Estimates from a network trained on simulations for real and hypothetical materials (not first-principles results):

* a-Zn-Sn-O (cation ratio Zn:Sn = 87:13): ML-r2SCAN+rVV10 (remark: a learned potential made the glass) formation energy relative to the pure elements -1.58 eV per atom
* amorphous Sn73Al15Ge12 oxide: ML-r2SCAN+rVV10 (remark: a learned potential made the glass) formation energy relative to the pure elements -1.91 eV per atom
* 60.9SnO2·30.4MgO·8.7Ga2O3 glass: ML-r2SCAN+rVV10 (remark: a learned potential made the glass) formation energy relative to the pure elements -2.05 eV per atom
* amorphous Ga65Si35 oxide: ML-r2SCAN+rVV10 (remark: a learned potential made the glass) formation energy relative to the pure elements -2.33 eV per atom
* Si4C91N5 glass (3.321 g/cm3): ML-r2SCAN+rVV10 (remark: a learned potential made the glass) formation energy relative to the pure elements 0.55 eV per atom
* amorphous Hf83Ba13Mg4 oxynitride with 15% N: ML-r2SCAN+rVV10 (remark: a learned potential made the glass) formation energy relative to the pure elements -3.35 eV per atom
* 67TeO2·30ZnO·3TiO2 glass: ML-r2SCAN+rVV10 (remark: a learned potential made the glass) formation energy relative to the pure elements -1.28 eV per atom
* amorphous Si56Nb32Zn12 oxide: ML-r2SCAN+rVV10 (remark: a learned potential made the glass) formation energy relative to the pure elements -2.80 eV per atom